| Formula | Method | Remark | Valence band offset (first layer relative to the second layer) [eV] |
|---|---|---|---|
| junction between Hg0.375Zn0.625Se and ZnTe0.8125S0.1875, (001) orientation, at the in-plane lattice constant of Zn0.625Cd0.375Se | ML-HSE06 + SOC | this method failed a lab check | -0.6 |
| Al0.875Ga0.125As0.4375P0.5625/ZnTe on In0.25Ga0.75As(001) | ML-HSE06 + SOC | this method failed a lab check | -0.8 |
| GaN/In0.125Al0.25Ga0.625N on In0.3125Al0.25Ga0.4375N(10−10) | ML-HSE06 + SOC | this method failed a lab check | 0.1 |
| In0.0625Al0.6875Ga0.25Sb/Al0.5625Ga0.4375As on GaSb(110) | ML-HSE06 + SOC | this method failed a lab check | 0.4 |
| junction between GaP and Ga0.625Al0.375P, (110) orientation, at the in-plane lattice constant of GaAs | ML-HSE06 + SOC | this method failed a lab check | 0.2 |
| Al0.75Ga0.25As0.25Sb0.75/MgS on InP(001) | ML-HSE06 + SOC | this method failed a lab check | 2.5 |
| junction between In0.125Al0.8125Ga0.0625As0.4375P0.5625 and AlP0.1875As0.8125, (001) orientation, at the in-plane lattice constant of GaAs | ML-HSE06 + SOC | this method failed a lab check | 0.0 |
| junction between In0.1875Al0.25Ga0.5625As and Al0.0625Ga0.9375As0.5625P0.4375, (001) orientation, at the in-plane lattice constant of AlP0.6875Sb0.3125 | ML-HSE06 + SOC | this method failed a lab check | 0.0 |
| junction between Cd0.75Zn0.25Se and Cd0.5Hg0.5Te, (001) orientation, at the in-plane lattice constant of CdTe | ML-HSE06 + SOC | this method failed a lab check | -0.6 |
| junction between Ga0.5Al0.5As and AlP0.25As0.75, (001) orientation, at the in-plane lattice constant of InP | ML-HSE06 + SOC | this method failed a lab check | 0.3 |
| junction between GaAs and Ga0.8125In0.1875As, (110) orientation, at the in-plane lattice constant of Zn0.4375Mg0.5625S | ML-HSE06 + SOC | this method failed a lab check | -0.1 |
| GaAs/GaP on InP(001) | ML-HSE06 + SOC | this method failed a lab check | 0.2 |
| junction between Al0.5In0.5As and InP0.875As0.125, (001) orientation, at the in-plane lattice constant of InAs0.3125P0.6875 | ML-HSE06 + SOC | this method failed a lab check | 0.1 |
| junction between In0.25Al0.5625Ga0.1875As and In0.375Al0.625As0.6875Sb0.3125, (110) orientation, at the in-plane lattice constant of InP | ML-HSE06 + SOC | this method failed a lab check | -0.4 |
| junction between Al0.75Ga0.25As0.375Sb0.625 and Al0.1875In0.8125As, (001) orientation, at the in-plane lattice constant of InP | ML-HSE06 + SOC | this method failed a lab check | 0.3 |
| junction between Al0.0625In0.9375P and Ga0.375In0.625As, (001) orientation, at the in-plane lattice constant of InP | ML-HSE06 + SOC | this method failed a lab check | -0.5 |